Machine-learning estimates, not calculations

* Pm-3m TiIr3(100) on R-3m NaInS2(10-11): ML-predicted r2SCAN+rVV10 (remark: this method failed a lab check: work of separation) W$_{sep}$ 2.55 J/m^2
* PdCu$_{3}$(110) [Pm$\bar{3}$m] covered by SrTl(100) [Pm$\bar{3}$m]: ML-predicted r2SCAN+rVV10 W$_{sep}$ 2.5 J/m^2
* neodymium oxychloride (001) [P4/nmm] covered by iron(110) [Im$\bar{3}$m]: ML-predicted r2SCAN+rVV10 (remark: this method failed a lab check: work of separation) W$_{sep}$ 0.64 J/m^2
* LiGa(100) [Fd$\bar{3}$m] covered by protactinium(101) [I4/mmm]: ML-predicted r2SCAN+rVV10 W$_{sep}$ 2.73 J/m^2
* silicon carbide (111)B [F$\bar{4}$3m] covered by titanium nickel tin (110) [F$\bar{4}$3m]: ML-predicted r2SCAN+rVV10 W$_{sep}$ 3.39 J/m^2
* zirconium disilicide (001) [Cmcm] covered by zirconium digermanide (001) [Cmcm]: ML-predicted r2SCAN+rVV10 W$_{sep}$ 3.23 J/m^2
* Immm Rb2PtS2(011) on Cmcm BaZnOS(110): ML-predicted r2SCAN+rVV10 W$_{sep}$ 0.79 J/m^2
* Cmcm VB(010) on Fm-3m YH2(111): ML-predicted r2SCAN+rVV10 W$_{sep}$ 2.67 J/m^2
* SnF$_{3}$(100) [Fm$\bar{3}$m] covered by nickel(111) [Fm$\bar{3}$m]: ML-predicted r2SCAN+rVV10 (remark: this method failed a lab check: work of separation) W$_{sep}$ 0.5 J/m^2
* titanium disilicide (001) [Fddd] covered by tantalum dioxide (110) [P4$_{2}$/mnm]: ML-predicted r2SCAN+rVV10 W$_{sep}$ 2.03 J/m^2
* Pnma IrSi(011) on Fm-3m Rh(111): ML-predicted r2SCAN+rVV10 W$_{sep}$ 3.93 J/m^2
* R-3m RbTmO2(10-14) on P21/m HfSe3(10-1): ML-predicted r2SCAN+rVV10 W$_{sep}$ 0.57 J/m^2
* P4/mcc NbTe4(111) on R-3 La4Ti3O12(0001): ML-predicted r2SCAN+rVV10 (remark: this method failed a lab check: work of separation) W$_{sep}$ 0.41 J/m^2
* tungsten(100) [Pm$\bar{3}$n] covered by SrHg(100) [Pm$\bar{3}$m]: ML-predicted r2SCAN+rVV10 W$_{sep}$ 2.54 J/m^2
* Pnnm CuSe2(010) on F-43m NbRuSb(110): ML-predicted r2SCAN+rVV10 (remark: this method failed a lab check: work of separation) W$_{sep}$ 1.73 J/m^2
* Pnma SrRuO3(010) on P-3m1 CaMg2Sb2(0001): ML-predicted r2SCAN+rVV10 (remark: this method failed a lab check: work of separation) W$_{sep}$ 2.54 J/m^2
* P42/mnm MgF2(101) on R-3c LaAlO3(0001): ML-predicted r2SCAN+rVV10 W$_{sep}$ 1.41 J/m^2
* SrZnF$_{4}$(112) [I4$_{1}$/a] covered by dirhodium phosphide (111) [Fm$\bar{3}$m]: ML-predicted r2SCAN+rVV10 (remark: this method failed a lab check: work of separation) W$_{sep}$ 0.73 J/m^2
* vanadium aluminum carbide (0001) [P6$_{3}$/mmc] covered by terbium arsenide (100) [Fm$\bar{3}$m]: ML-predicted r2SCAN+rVV10 W$_{sep}$ 2.75 J/m^2
* rhodium(111) deposited on lanthanum oxyorthosilicate ($\bar{1}$01): ML-predicted r2SCAN+rVV10 (remark: this method failed a lab check: a work of adhesion's change between two substrates) W$_{sep}$ 1.4 J/m^2
* dizirconium silicide (101) [I4/mcm] covered by tantalum nitride (10$\bar{1}$0) [P$\bar{6}$2m]: ML-predicted r2SCAN+rVV10 W$_{sep}$ 3.96 J/m^2
* praseodymium aluminate (11$\bar{2}$0) [R$\bar{3}$c] covered by lithium selenide (110) [Fm$\bar{3}$m]: ML-predicted r2SCAN+rVV10 W$_{sep}$ 1.16 J/m^2
* platinum(110) [Fm$\bar{3}$m] covered by NbRu(101) [P4/mmm]: ML-predicted r2SCAN+rVV10 W$_{sep}$ 5.27 J/m^2
* rubidium fluoride (100) [Fm$\bar{3}$m] covered by platinum monogermanide (001) [Pnma]: ML-predicted r2SCAN+rVV10 (remark: this method failed a lab check: work of separation) W$_{sep}$ 0.36 J/m^2
* lithium(111) [Im$\bar{3}$m] covered by trititanium aluminide (0001) [P6$_{3}$/mmc]: ML-predicted r2SCAN+rVV10 W$_{sep}$ 1.95 J/m^2
* actinium oxybromide (001) [P4/nmm] covered by scandium antimonide (100) [Fm$\bar{3}$m]: ML-predicted r2SCAN+rVV10 (remark: this method failed a lab check: work of separation) W$_{sep}$ 0.62 J/m^2
* SRO(010) [Pnma] covered by cobalt monoboride (210) [Pnma]: ML-predicted r2SCAN+rVV10 W$_{sep}$ 2.74 J/m^2
* CaGeN$_{2}$(110) [I$\bar{4}$2d] covered by diplatinum silicide (101) [I4/mmm]: ML-predicted r2SCAN+rVV10 (remark: this method failed a lab check: work of separation) W$_{sep}$ 1.97 J/m^2
* Fm-3m YSe(100) on P42/mnm SnO2(110): ML-predicted r2SCAN+rVV10 (remark: this method failed a lab check: work of separation) W$_{sep}$ 2.57 J/m^2
* cobalt monoboride (001) [Pnma] covered by ditantalum silicide (112) [I4/mcm]: ML-predicted r2SCAN+rVV10 W$_{sep}$ 5.32 J/m^2
* Sr$_{3}$Ti$_{2}$O$_{7}$(001) [I4/mmm] covered by copper monotelluride (001) [Pmmn]: ML-predicted r2SCAN+rVV10 (remark: this method failed a lab check: work of separation) W$_{sep}$ 0.33 J/m^2
* thallium chloride (110) [Pm$\bar{3}$m] covered by LuMg(100) [Pm$\bar{3}$m]: ML-predicted r2SCAN+rVV10 (remark: this method failed a lab check: work of separation) W$_{sep}$ 1.39 J/m^2